compound  symmetry  case  method  remark  result
NH4MgF3  P-4m2  -  ML-r2SCAN shifted to the HSE06 gap  -  index of refraction at 589 nm 1.43
orthorhombic ordered CdSe$_{0.75}$Te$_{0.25}$  Pmn2$_1$  $\mathrm{H_{i}}$ defect  ML-DFT-HSE06  further charges may be stable  E$_c$ − ε(+1/0) 0.01 eV